Surrogate-model predictions

- baddeleyite-type HfO$_2$, Ta–Li defect pair (Ta$_\text{Hf}$–Li$_\text{i}$): surrogate hybrid DFT (HSE06) (remark: shallow levels aren't counted) (-/0) level relative to the valence band maximum 5.58 eV